Estimates for ideal, clean interfaces

| formula | method | remark | work of separation [J/m²] |
|---|---|---|---|
| hexagonal Cr2AlC(10-10) deposited on orthorhombic Pb2OClF(001) | ML-estimated r²SCAN+rVV10 | this method failed a lab check: work of separation | 0.7 |
| P42/mnm MoO2(100) on Fd-3m Bi2Ru2O7(111) | ML-estimated r²SCAN+rVV10 | - | 1.1 |
| Pm-3m YZn(100) on I4/mmm Pt2Si(100) | ML-estimated r²SCAN+rVV10 | - | 3.6 |
| orthorhombic CoGe2(111) deposited on tetragonal LaOF(001) | ML-estimated r²SCAN+rVV10 | this method failed a lab check: work of separation | 0.6 |
| tetragonal Ba2SnO4(001) deposited on zinc-blende ZnTe(100) | ML-estimated r²SCAN+rVV10 | - | 0.9 |
| monoclinic ScTaO4(110) deposited on rock-salt LiI(110) | ML-estimated r²SCAN+rVV10 | - | 0.5 |
| C49 ZrSi2(001) deposited on cubic Cs2PbCl6(100) | ML-estimated r²SCAN+rVV10 | this method failed a lab check: work of separation | 0.5 |
| tetragonal TaO2(100) deposited on scheelite-type HfGeO4(001) | ML-estimated r²SCAN+rVV10 | this method failed a lab check: work of separation | 1.7 |